tetragonal Pd2HfCa (space group P4/mmm) was studied in ML-r²SCAN, where its solar absorptance of an opaque sample equals 40 %.